Sc2Ni4Pd2B (No. 123) was studied in ML-r2SCAN, where its incompressibility equals 169 GPa.

Within ML-r2SCAN0, AcCu7In6O14 (No. 39) is found to have an optical dielectric constant of 4.4.

Within ML-r2SCAN+D3, non-crystalline Si9Sb6Te85 (remark: a learned potential made the glass) is found to have an estimated band gap E_g excluding band-tail states of 0.9 eV.

Within ML-r2SCAN, largely disordered AgTa in contact with amorphous hafnium oxide (remark: a learned potential made the glass; this method failed a lab check) is found to have an effective gate work function φ_m,eff of 3.8 eV.